{"compound": "ML HfS₂ on a NiAl (110) electrode", "method": "ML-r2SCAN+rVV10 with HSE06 band edges", "remark": "this method failed a lab check", "electron barrier [eV]": 0.31}
{"compound": "ML PtSe₂ on a Ti (0001) electrode", "method": "ML-r2SCAN+rVV10 with HSE06 band edges", "remark": "this method failed a lab check", "electron barrier [eV]": 1.52}
{"compound": "ML α-In₂Se₃ (octahedral In down) on a NbC (100) electrode", "method": "ML-r2SCAN+rVV10 with HSE06 band edges", "remark": "this method failed a lab check", "electron barrier [eV]": -0.53}
{"compound": "monolayer GeS on Ru(0001)", "method": "ML-r2SCAN+rVV10 with HSE06 band edges", "remark": "this method failed a lab check", "electron barrier [eV]": 0.87}
{"compound": "ML MoS₂ on a TiS₂ electrode", "method": "ML-r2SCAN+rVV10 with HSE06 band edges", "remark": "this method failed a lab check", "electron barrier [eV]": 1.61}
{"compound": "ML ZrSe₂ on a Ni (110) electrode", "method": "ML-r2SCAN+rVV10 with HSE06 band edges", "remark": "this method failed a lab check", "electron barrier [eV]": 0.35}
{"compound": "ML SnSe₂ on a Ti (0001) electrode", "method": "ML-r2SCAN+rVV10 with HSE06 band edges", "remark": "this method failed a lab check", "electron barrier [eV]": 0.66}
{"compound": "ML ZrSe₃ on a TiN (100) electrode", "method": "ML-r2SCAN+rVV10 with HSE06 band edges", "remark": "this method failed a lab check", "electron barrier [eV]": 0.34}
{"compound": "ML GaS on a Cu (111) electrode", "method": "ML-r2SCAN+rVV10 with HSE06 band edges", "remark": "this method failed a lab check", "electron barrier [eV]": 0.55}
{"compound": "ML GeSe on a NiSi₂ (110) electrode", "method": "ML-r2SCAN+rVV10 with HSE06 band edges", "remark": "this method failed a lab check", "electron barrier [eV]": 1.09}
{"compound": "ML GeS on a HfTe₂ electrode", "method": "ML-r2SCAN+rVV10 with HSE06 band edges", "remark": "this method failed a lab check", "electron barrier [eV]": 1.72}
{"compound": "ML Sb₂Te₃ on an IrO₂ (110) electrode", "method": "ML-r2SCAN+rVV10 with HSE06 band edges", "remark": "this method failed a lab check", "electron barrier [eV]": 0.07}
{"compound": "ML HfS₂ on a Ga (010) electrode", "method": "ML-r2SCAN+rVV10 with HSE06 band edges", "remark": "this method failed a lab check", "electron barrier [eV]": 0.30}
{"compound": "ML BiOBr on a Sn (101) electrode", "method": "ML-r2SCAN+rVV10 with HSE06 band edges", "remark": "this method failed a lab check", "electron barrier [eV]": -0.35}
{"compound": "ML InSe on a RhTe₂ electrode", "method": "ML-r2SCAN+rVV10 with HSE06 band edges", "remark": "this method failed a lab check", "electron barrier [eV]": 0.86}
{"compound": "ML SnS₂ on a Fe (110) electrode", "method": "ML-r2SCAN+rVV10 with HSE06 band edges", "remark": "this method failed a lab check", "electron barrier [eV]": 0.78}
{"compound": "ML HfSe₂ on a Ru (101̄1) electrode", "method": "ML-r2SCAN+rVV10 with HSE06 band edges", "remark": "this method failed a lab check", "electron barrier [eV]": 0.29}
{"compound": "monolayer HfSe2 on Mg(0001)", "method": "ML-r2SCAN+rVV10 with HSE06 band edges", "remark": "this method failed a lab check", "electron barrier [eV]": 0.19}
{"compound": "monolayer MoSi2N4 on NiTe2", "method": "ML-r2SCAN+rVV10 with HSE06 band edges", "remark": "this method failed a lab check", "electron barrier [eV]": 0.95}
{"compound": "monolayer InSe on Zn(0001)", "method": "ML-r2SCAN+rVV10 with HSE06 band edges", "remark": "this method failed a lab check", "electron barrier [eV]": 0.21}
{"compound": "ML GaS on an Os (101̄0) electrode", "method": "ML-r2SCAN+rVV10 with HSE06 band edges", "remark": "this method failed a lab check", "electron barrier [eV]": 0.90}
{"compound": "ML SnS₂ on a Cu (100) electrode", "method": "ML-r2SCAN+rVV10 with HSE06 band edges", "remark": "this method failed a lab check", "electron barrier [eV]": 0.47}
{"compound": "ML BiOBr on an Al (110) electrode", "method": "ML-r2SCAN+rVV10 with HSE06 band edges", "remark": "this method failed a lab check", "electron barrier [eV]": -0.51}
{"compound": "ML SnS₂ on a Rh (111) electrode", "method": "ML-r2SCAN+rVV10 with HSE06 band edges", "remark": "this method failed a lab check", "electron barrier [eV]": 0.43}
{"compound": "ML MoSe₂ on a VTe₂ electrode", "method": "ML-r2SCAN+rVV10 with HSE06 band edges", "remark": "this method failed a lab check", "electron barrier [eV]": 1.03}
{"compound": "ML GeSe on an Ir (110) electrode", "method": "ML-r2SCAN+rVV10 with HSE06 band edges", "remark": "this method failed a lab check", "electron barrier [eV]": 0.83}
{"compound": "ML h-BN on an Ir (100) electrode", "method": "ML-r2SCAN+rVV10 with HSE06 band edges", "remark": "this method failed a lab check", "electron barrier [eV]": 3.79}
{"compound": "ML WSe₂ on a Mo (111) electrode", "method": "ML-r2SCAN+rVV10 with HSE06 band edges", "remark": "this method failed a lab check", "electron barrier [eV]": 0.68}
{"compound": "monolayer ZrS3 on VTe2", "method": "ML-r2SCAN+rVV10 with HSE06 band edges", "remark": "this method failed a lab check", "electron barrier [eV]": 0.27}
{"compound": "ML BiOCl on a Pd (111) electrode", "method": "ML-r2SCAN+rVV10 with HSE06 band edges", "remark": "this method failed a lab check", "electron barrier [eV]": 0.07}
{"compound": "monolayer WS2 on Ru(10-10)", "method": "ML-r2SCAN+rVV10 with HSE06 band edges", "remark": "this method failed a lab check", "electron barrier [eV]": 0.87}
{"compound": "monolayer WSSe (Se side down) on Co(0001)", "method": "ML-r2SCAN+rVV10 with HSE06 band edges", "remark": "this method failed a lab check", "electron barrier [eV]": 0.87}